Estimates, from a fitted model

Each compound, then its ML-estimated bandgap [eV]
potassium magnesium vanadate: 3.6
Rb₃.₉Cs₀.₁CaBr₆: 6.3
Xe₀.₉₉Ag₀.₀₁: 8.9
trigonal Cu₀.₁Ni₀.₉H₂O₂ (P3̄m1, trigonal): 3.0
RbCs1.4K0.6Sb: 1.1
H3ZrCBr3: 3.0
monoclinic Na₃Al₂As₃S₁₂ (P2₁/c, monoclinic): 2.4
Zn₃CuS₄: 2.3
tetragonal Gd₁.₄Y₀.₆MgO₄.₁₅ (I4/mmm, tetragonal): 5.8
Rb₅GeSb₃: 0.9
Cr₄N₂Br₃: 1.7
triclinic Sm₃Au(SO)₃ (P1̄, triclinic): 1.8
Ba₉Hf₃Sn₂S₀.₃₈Se₁₈.₆₂: 1.6
Tl₁₀Pb₃Cl₁₆: 3.3
Ga₃Si₀.₄Ge₀.₆Cs₃Se₈: 2.3
Sn₀.₀₄Ge₀.₉₆As: 0.8